crystal; space group; system; theory; remark; result
orthorhombic YCuGeSe3; Cmcm; (130) slab, from the bulk band edges; ML-DFT-r2SCAN; -; ionization potential 4.64 eV
hexagonal C(0001) on cubic KCl(100), lattice match 2; -; -; ML-r2SCAN+rVV10 with HSE06 band edges; this method failed a lab check; electron barrier 3.97 eV
BaBi2O4; R-3m; -; ML-r2SCAN+rVV10; -; hole mass 2.14 m_e
rhombohedral CdIn4As4S; R3m; H interstitial; an ML model of the study of a defect (r2SCAN+rVV10, against HSE06's band edges); further charges may be stable; defect's formation energy in mid-gap, under the growth that favours it 1.25 eV
AlxGa1−xAs (x = 0.3125)/Al0.75Ga0.25As0.625Sb0.375 heterojunction on a (001) In0.375Ga0.625As substrate; -; -; ML-HSE06 + SOC; this method failed a lab check; electron barrier from the first layer into the second 0.35 eV
YRuGaSb3; Cmce; (100) surface; ML-RPBE; -; adsorption energy of Cl by RPBE -1.45 eV
a-Hf0.72Y0.14Ti0.14O1.93; -; -; ML-DFT-r2SCAN; a learned potential made the glass; static dielectric constant 20.3
monolayer PbI2 on Nb2CS2; -; -; ML-r2SCAN+rVV10; -; unrelaxed work of separation 0.21 J/m²
rhombohedral AgCd2InS4; R-3; -; ML-r2SCAN, quasi-harmonic to first order; -; mean linear thermal expansion at 300 K by r2SCAN 4.5 10⁻⁶/K
face-centered cubic Rh; -; copper dissolved at low concentration; ML-DFT-r2SCAN; -; heat of solution from its element 0.30 eV
tetragonal HgZn4S5; I4_1/amd; -; ML-G0W0 with spin-orbit coupling; -; estimated band gap 2.42 eV
monoclinic Ac4Sc3Ga11N18; P2_1; Zr-on-Sc substitution; ML-DD-RSH-CAM; further charges may be stable; transition level above valence band (0/-1) 3.58 eV
triclinic Ba7Ni8LuI8O48; P1; -; ML-DFT-r2SCAN; -; formation energy -1.36 eV per atom
hexagonal Sc; P6/mmm; vanadium dissolved at low concentration; ML-DFT-r2SCAN; -; heat of solution from its element 0.61 eV
In0.3125Ga0.6875As0.9375Sb0.0625/In0.0625Al0.875Ga0.0625As on GaAs(001); -; -; ML-HSE06 + SOC; this method failed a lab check; hole barrier from the first layer into the second 0.71 eV
orthorhombic Ti4BN2; Cmcm; (130) slab; ML-DFT-r2SCAN; -; work function 3.78 eV